Machine-learning estimates, not calculations

baddeleyite-type HfO2, nearest-neighbour pair of Fe occupying one Hf site and substitutional S on the O site | ML-HSE06 | complex binding energy, Fe_Hf(0) + S_O(+2) → Fe_Hf–S_O(+2) 2.41 eV
4H-SiC, nearest-neighbor pair of Ti in place of one Si atom and substitutional Cl on the C sublattice | estimated HSE06 | pair binding energy at total charge -1 1.51 eV